According to ML-DFT-r2SCAN, a dilute Ti solute in Ga in Fm-3m has a heat of solution from its element of -1.1 eV.
According to ML-DFT-r2SCAN, Ru as a dilute alloying solute in Zr (zirconium) in P63/mmc, No. 194 has a heat of solution from its element of 0.4 eV.
At the ML-DFT-r2SCAN level, W as a dilute alloying solute in Re (rhenium) in P63/mmc, No. 194 shows a heat of solution from its element of -0.2 eV.
According to ML-DFT-r2SCAN, Cu as a dilute alloying solute in Au (gold) in Fm-3m, No. 225 has a heat of solution from its element of 0.0 eV.